* BeAl2GeN4 (I-42m): ML-r²SCAN shifted to the HSE06 gap RI at 589 nm 2.11
* MnMg$_2$CsCl$_8$ (P-1): ML-r²SCAN+U+rVV10 shifted to the HSE06 gap RI at 589 nm 1.85
* CaHg2NiO7 (C2): ML-r²SCAN shifted to the HSE06 gap RI at 589 nm 2.72
* NaCs$_5$Sb$_2$ (R-3m): ML-r²SCAN+rVV10 shifted to the HSE06 gap RI at 589 nm 3.29
* Sn$_3$P$_4$ (P-43m): ML-r²SCAN shifted to the HSE06 gap RI at 589 nm 4.33
* C$_{10}$H$_8$Cu$_3$I$_3$N$_2$S (P-1): ML-r²SCAN+rVV10 shifted to the HSE06 gap RI at 589 nm 2.25
* Bi$_2$La$_2$Se$_3$S$_3$ (P2$_1$/m): ML-r²SCAN+rVV10 shifted to the HSE06 gap RI at 589 nm 3.83
* CrGaSe$_3$ (P2$_1$/m): ML-r²SCAN+rVV10 shifted to the HSE06 gap RI at 589 nm 3.50
* K$_6$O$_2$Br$_4$ (R-3c): ML-r²SCAN+rVV10 shifted to the HSE06 gap RI at 589 nm 1.60
* GeI$_2$ (P-3m1): ML-r²SCAN shifted to the HSE06 gap with spin–orbit coupling RI at 589 nm 3.43
* Li$_5$BiP$_4$O$_{14}$ (P-1): ML-r²SCAN shifted to the HSE06 gap with spin–orbit coupling RI at 589 nm 1.71
* BaMgSe2 (Pnma): ML-r²SCAN+rVV10 shifted to the HSE06 gap RI at 589 nm 2.38
* K4Sn4Hg9Se12S3 (P3m1): ML-r²SCAN shifted to the HSE06 gap with spin–orbit coupling RI at 589 nm 3.27
* C7H15TbO10Zn (Pbam): ML-r²SCAN+rVV10 shifted to the HSE06 gap RI at 589 nm 1.61
* FeAcNaH$_6$ (P3m1): ML-r²SCAN shifted to the HSE06 gap RI at 589 nm 2.28
* PbBiFeTiO6 (Pc): ML-r²SCAN+U shifted to the HSE06 gap RI at 589 nm 2.58